Estimated by a model fitted to DFT

compound	case	method	rate-limiting migration barrier [eV]
bixbyite Y2O3	+4 state of the Ni_Y–V_Y complex	ML-estimated r2SCAN	3.02